Estimates, from a fitted model

Columns: ML-estimated heat of formation [eV/atom]; ML-estimated Debye temperature [K]; ML-estimated bulk modulus K [GPa]
Mg$_{0.8}$Fe$_{0.2}$S -1.47 448 72
TlRb$_9$Te$_5$ -1.09 118 13.5
monoclinic CeKBr$_4$ (P2$_1$/c, #14) -2.19 150 18.6
Cu$_2$As$_5$Se$_{10}$ -0.15 177 24.2
PtIn$_4$ -0.34 191 69
SnEu -0.81 196 39.1
K$_{0.9}$Li$_{0.1}$N$_3$ 0.00 302 18.3
Mn$_5$O$_6$ -2.01 479 156
RuBaS$_3$ -1.23 264 64
HAu$_3$ 0.15 153 121
Pt$_2$Pd$_3$Cu$_2$ -0.09 287 203
Mo$_{11}$Cu$_2$ 0.07 413 248
Pd$_2$Mo -0.09 373 227
Sc$_{0.9}$PAu$_{0.1}$ -1.45 427 99
trigonal CaH$_2$S$_2$ (P-3m1, #164) -1.10 286 20.7
Ba$_3$S$_4$ -2.06 216 39.6